ML-r2SCAN meta-GGA predicts that BaGe3Ir2Pt9Y (Pmn2_1) has a formation enthalpy of -0.63 eV atom⁻¹.

ML-r²SCAN0 gives Y36W5SbO72 (P-1) a formation enthalpy of -3.62 eV atom⁻¹.